# Machine-learning estimates for materials that may not exist

Compound; Method; Remark; Result
non-crystalline CsSb (atomic ratio Cs:Sb = 23:77); ML-HSE; a learned potential made the glass; estimated bandgap without tail states 1.59 eV
amorphous Al40Ta24Se22Sc14 oxide; ML-HSE; a learned potential made the glass; estimated electronic gap counting tail states 4.75 eV
amorphous Al51Ta23La22S4 oxide; ML-r²SCAN; a learned potential made the glass; estimated electronic gap counting tail states 4.07 eV
amorphous Ge22As37S41; ML-r²SCAN+D3; a learned potential made the glass; estimated bandgap without tail states 1.69 eV
amorphous Si79Mg10Al6Ti5 oxynitride with 37% N; ML-r²SCAN; a learned potential made the glass; estimated electronic gap counting tail states 2.24 eV
non-crystalline GeAsSe (atomic ratio Ge:As:Se = 55:19:26); ML-r²SCAN+D3; a learned potential made the glass; estimated bandgap without tail states 1.26 eV
non-crystalline Si–Ta–O (18.7 at.% Si, 12.5 at.% Ta and 68.8 at.% O); ML-HSE; a learned potential made the glass; estimated electronic gap counting tail states 5.19 eV
non-crystalline GaSiS (atomic ratio Ga:Si:S = 24:7:69); ML-HSE; a learned potential made the glass; estimated bandgap without tail states 2.81 eV